Calculated results with some random noise added

Compound  Space group  Case  Method  Remark  Result
wurtzite GaN  -  nearest-neighbour configuration of one As atom in place of a host N atom and Cd occupying one Ga site  approximate HSE06  As_N–Cd_Ga can rearrange into a lower defect  ε(0/-1) − E_V 1.54 eV
α-quartz SiO2  -  Al on Si's site next to C on O's site  approximate HSE06  Al_Si–C_O(+3) may not be converged  +3/+1 thermodynamic level (from VBM) 1.99 eV
wurtzite AlN  P63mc  Sc_Al-V_N pair  approximate HSE06  -  transition level above valence band (-1/-2) 4.72 eV
anatase TiO2  I41/amd  Al on the Ti sublattice in the first coordination shell of Nb on the Ti sublattice  approximate HSE06  -  energy of the +1/0 transition above the valence band top 0.38 eV
monoclinic ZrO2  -  Ti on Zr's site next to a vacancy of Zr  approximate HSE06  the host may rearrange around Ti_Zr–v_Zr(-2); Ti_Zr–v_Zr can rearrange into a lower defect  -2/-4 ionization level above the VBM 2.13 eV
rutile GeO2  -  N on O's site next to interstitial H  approximate HSE06  N_O–H_i(+6) can rearrange into a lower defect; N_O–H_i(+6) may not be converged; N_O–H_i(+4) may not be converged; the host may rearrange around N_O–H_i(+6)  transition level above valence band (+6/+4) 0.22 eV
monoclinic HfO2  -  Sr at a site normally held by Hf with an empty O lattice site as its nearest neighbour  approximate HSE06  at or just beyond a band edge in HSE06  E(-2/-3) − E_VBM 5.54 eV
diamond  -  O_C substitutional defect and O at a site normally held by C on neighbouring sites  approximate HSE06  -  ε(-1/-2) referenced to the valence band edge 5.15 eV
β-Ga2O3  C2/m  Fe on Ga's site next to Ge on Ga's site  approximate HSE06  -  energy of the +2/+1 transition above the valence band top 0.26 eV
α-Al2O3  -  nearest-neighbour configuration of C on the Al sublattice and Zn occupying one Al site  approximate HSE06  C_Al–Zn_Al(-3) has rearranged away from the named sites; the host may rearrange around C_Al–Zn_Al(-3); C_Al–Zn_Al(-6) has rearranged away from the named sites; the host may rearrange around C_Al–Zn_Al(-6); C_Al–Zn_Al(-6) may not be converged  ε(-3/-6) − E_V 6.9 eV
cubic BN  -  complex of Be in place of one B atom and a C_N substitution  approximate HSE06  -  energy of the -1/-2 transition above the valence band top 2.91 eV
3C-SiC  -  B replacing a C atom  approximate HSE06  -  position of the +1/0 level above the VBM 0.19 eV
zinc-blende BAs  -  one Be atom in place of a host B atom with As at a site normally held by B as its nearest neighbour  approximate HSE06  -  transition level above valence band (0/-1) 1.93 eV
hafnon, HfSiO4  -  Si-on-Hf substitution with the V_Hf defect as its nearest neighbour  approximate HSE06  the host may rearrange around Si_Hf–v_Hf(+3); the host may rearrange around Si_Hf–v_Hf(+2)  energy of the +3/+2 transition above the valence band top 0.02 eV
rhombohedral LaAlO3  R-3c  H_i-H_i pair  approximate HSE06  -  energy of the +2/0 transition above the valence band top 3.11 eV
HfZrO4  Pc  Al on Hf's site next to Si on Hf's site, an ordered alloy  approximate HSE06  -  energy of the 0/-1 transition above the valence band top 0.26 eV